Estimates, from a fitted model

For each compound: ML-estimated energy of formation [eV/atom]; ML-estimated shear modulus G [GPa]; ML-estimated Debye characteristic temperature [K]; ML-estimated total thermal conductivity [W/m·K]; ML-estimated Young's modulus [GPa]
BaBi2 is -0.76 17.0 140 6.3 45
Fm-3m Ag2F6Si is -2.44 11.5 220 0.98 30
Cmc2_1 Ni3Sr2 is -0.10 19.9 220 18.9 53
Cmce ErSb2 is -0.79 33.1 220 10.5 90
SrTe2 is -1.29 20.1 200 1.42 51
HfNi4 is -0.44 83 350 19.4 230
RhBiO3 is -1.12 62 350 3.80 160
P-3m1 CaGa2H8 is -0.12 11.1 320 3.46 27
Na2CdO2 is -1.45 34.1 380 4.66 90
AsRh2 is -0.47 71 330 42.3 190
CoNiI4 is -0.34 9.8 130 1.46 26
Bi6Cu3Mn2S16 is -0.43 21.3 210 0.87 54
PSe2 is -0.16 9.3 160 2.84 23
Fe4PO4 is -1.50 62 460 3.22 160
Al6SiO11 is -3.41 88 820 6.2 230
HgMnSe2 is -0.53 14.6 160 1.21 39
NiC2 is 0.33 101 630 37.1 260
Cu4Sn is -0.03 44.0 290 71 120
W3Er2S9 is -1.26 38.9 270 4.36 100
Sr3Ga is -0.25 8.7 170 1.54 22
In2Cu is -0.08 27.1 230 108 74
TiSrRb2GeSe6 is -1.30 12.7 180 0.51 33
P2_1/c Sn2N6 is 0.46 40.4 370 12.6 100
Mo3Rb2O10 is -2.09 11.9 220 2.03 30